{"compound": "ScB2 on ZnTe(110)", "method": "ML-DFT-r2SCAN", "interfacial energy per unit area (γ_int) [J/m^2]": 1.07}